Estimates, from a fitted model

# ML-estimated bandgap [electronvolts]; ML-estimated thermal conductivity λ [W/(m K)]; ML-estimated volume per atom V₀ [Å³]; ML-estimated Debye temperature [K]
Nb₂ScNO₅ | 2.5 3.12 11.27 538
Ag₂.₄Tl₀.₆GaP₂ | 0.74 1.26 19.65 216
SrCu2Ge4Se10 | 1.7 0.78 25.0 207
Ca1.5Ba0.5NiOsO6 | 0.40 2.31 11.94 390
Mg₀.₈₃Mn₀.₁₇GeN₂ | 3.3 12.4 12.03 602
ZnS0.15Se0.85 | 2.7 5.9 22.2 279
CoMo₃ZnO₈ | 1.4 4.30 10.82 453
EuO₆ | 2.0 1.86 14.48 242
Ge0.15SePb0.85 | 0.26 0.89 28.1 168
Bi₂P₀.₈SeI₁.₂O₁₁ | 3.7 0.97 14.45 250
In₃CsSe₅ | 2.2 0.73 31.9 154
Sn₂CsH₅ | 3.1 2.12 20.5 173
Nb₂EuRb₂Se₁₁ | 1.2 0.69 29.1 155
Mg3Fe2Ge6O18 | 3.1 4.99 11.27 539
InSmBa₂S₅ | 2.9 0.91 26.8 250
Br₄I₂K₂Te | 1.7 0.468 36.8 127
Co3.2Cu0.8Nb2O9 | 2.2 2.32 10.75 443
Bi₂Ca₂Yb | 0.50 1.64 32.6 181
Na2Ca3Sn4N8 | 2.0 6.5 13.59 482
MnTe₀.₂Se₀.₈ | 2.6 2.25 24.9 200
Li₀.₄₈GaAg₀.₅₂Se₂ | 2.2 1.23 23.7 227
TaLaClO₂ | 0.9 2.75 16.79 301
Cu1.2Ag0.8Mo3Se4 | 0.71 1.19 19.32 219
CsZn₀.₄₂W₁.₅₈O₆ | 3.7 1.43 15.83 255
Sn₂Se₃ (P3̄1c) | 0.73 1.91 26.2 167
AgBi(BSe3)2 | 1.3 0.77 22.7 179
Sr2SmVO6 | 2.9 2.01 14.74 397
Co0.92Fe0.08F2 | 5.2 4.12 11.70 423
Zn₀.₁Cd₀.₉P₄ | 1.1 2.39 20.6 314
Ba₁.₈Sr₀.₂CrO₅ (C2/m) | 2.1 1.58 16.55 295
Sr₂GeSnO₆ | 4.0 4.27 12.21 544
Al₀.₉Ga₀.₁Se | 2.4 5.5 24.3 243